compound & space group & functional & estimated bandgap [eV] \\
\hline
LiYFeH6 & F-43m & ML-r²SCAN & 2.2 \\